# Values estimated by a neural network for possibly hypothetical materials

We ran ML-r2SCAN on CsZr9Mn2N8 (space group I-4m2) and found that its lowest Drude plasma frequency is 0.74 eV. We ran ML-r2SCAN on Cr3Ni12In (space group P4/mmm) and found that its lowest Drude plasma frequency is 2.03 eV. We ran ML-r2SCAN on CaSiPdZn (space group Pm) and found that its lowest Drude plasma frequency is 3.39 eV. We ran ML-r2SCAN on Y3Zn2Ge3 (space group Cmcm) and found that its lowest Drude plasma frequency is 2.29 eV. When Ca2Pd2Ge (space group Immm) is calculated with ML-r2SCAN, the lowest Drude plasma frequency is 1.65 eV. We ran ML-r2SCAN on PrFe6Zn4 (space group P-6m2) and found that its lowest Drude plasma frequency is 3.00 eV. We ran ML-r2SCAN on TaSnPd (space group Amm2) and found that its lowest Drude plasma frequency is 2.18 eV. When Mg4Rh2CuGe (space group P-6) is calculated with ML-r2SCAN, the lowest Drude plasma frequency is 3.65 eV. When Zr2LaTa9 (space group R-3m) is calculated with ML-r2SCAN, the lowest Drude plasma frequency is 2.76 eV. We ran ML-r2SCAN on TiRh4Zn3 (space group P4/mmm) and found that its lowest Drude plasma frequency is 4.38 eV. We ran ML-r2SCAN on Fe2Ag2Ti5 (space group Fmmm) and found that its lowest Drude plasma frequency is 1.97 eV. We ran ML-r2SCAN on Cs2Zn3ScF12 (space group R-3m) and found that its lowest Drude plasma frequency is 0.26 eV.